A fitted model's guesses for real and hypothetical materials (not simulated directly).

manganese(II) tungstate (MnWO4) (P-1), (1-11) slab
functional: ML-DFT (r2SCAN)
specific surface energy: 0.62 J/m^2

Ga4GeSe4 (I-4), (210) surface
functional: ML-r2SCAN+rVV10
specific surface energy: 0.70 J/m^2

Ta2Nb4B18Mo9 (R-3m), (12-32) slab
functional: ML-DFT (r2SCAN)
specific surface energy: 2.55 J/m^2

SiGe2C2S2 (P-1), (1-21) slab
functional: ML-DFT (r2SCAN)
specific surface energy: 0.99 J/m^2

AgMgGaTe3 (C2221), (201) slab
functional: ML-DFT (r2SCAN)
specific surface energy: 0.33 J/m^2

ScAlCO (P63mc), (11-21) slab
functional: ML-DFT (r2SCAN)
specific surface energy: 2.09 J/m^2

La2PdAg2 (Amm2), (001) slab
functional: ML-DFT (r2SCAN)
specific surface energy: 0.87 J/m^2

Ba3Ti3Ge2O13 (R3), (10-11) slab
functional: ML-r2SCAN+rVV10
specific surface energy: 1.10 J/m^2

NiScPa2S5 (Cmc21), (100) slab
functional: ML-r2SCAN+rVV10
specific surface energy: 1.21 J/m^2

NiTi(InO3)2 (R-3), (10-14) surface
functional: ML-r2SCAN+U
specific surface energy: 1.22 J/m^2

Ta5Zn (Cmmm), (021) slab
functional: ML-DFT (r2SCAN)
specific surface energy: 2.61 J/m^2

LiCdBSe3 (Cc), (010) slab
functional: ML-r2SCAN+rVV10
specific surface energy: 0.42 J/m^2